Within ML-r2SCAN+rVV10 shifted to the HSE06 gap, Ag1 Ba1 Br4 Fr1 in No. 11 is found to have a predicted onset above band gap of 0.206 eV.

Cs7 F19 Zn6 in No. 14 was studied in ML-r2SCAN shifted to the HSE06 gap, where its predicted onset above band gap equals 0.897 eV.

Within ML-r2SCAN+U shifted to the HSE06 gap, Fe2 O5 Sc2 in No. 2 is found to have a predicted onset above band gap of 0.411 eV.

Cl1 F2 Fe1 O12 Pb5 V3 in No. 15 was studied in ML-r2SCAN shifted to the HSE06 gap, where its predicted onset above band gap equals 0.196 eV.

Within ML-r2SCAN+U shifted to the HSE06 gap, NiMgF4 in Cmmm is found to have a predicted onset above band gap of 0.379 eV.

Bi1 F6 Na1 Sr1 in No. 10 was studied in ML-r2SCAN shifted to the HSE06 gap, where its predicted onset above band gap equals 0.243 eV.

ordered Na0.5Rb0.5BeCl3 in No. 12 was studied in ML-r2SCAN shifted to the HSE06 gap, where its predicted onset above band gap equals 0.203 eV.

BeZnSi2As4 in Pc was studied in ML-r2SCAN shifted to the HSE06 gap, where its predicted onset above band gap equals 0.718 eV.